Rough figures, taken from calculations and perturbed at random.

[approximate HSE06] The site energy when replacing germanium in the second atomic layer of Si0.75Ge0.25, with the main interface site taken as zero for the Si0.75Ge0.25/Si(001) heterojunction with Bi on an interfacial Ge or Si site (sheet concentration of 1.69×10¹⁴ atoms/cm²) (remark: the alloy is an ordered stand-in) is 0.00 eV.
Approximate HSE06 predicts the Eb (neutral pair from neutral constituents, energy cost of separating the pair) for the P_Si-Sb_Si associate in silicon-I to be about 0.07 eV.
System: a vacancy of Cd next to interstitial H in zinc-blende CdTe (F-43m); functional: approximate HSE06; Eb (EF = Ev + Eg/2, energy cost of separating the pair): 1.08 eV.
Density functional theory with approximate HSE06 puts the Eb (neutral pair from neutral constituents, energy cost of separating the pair) for the V_N-V_Si associate in β-silicon nitride (P6_3/m) (remark: v_Si can rearrange into a lower defect) at about 5.61 eV.
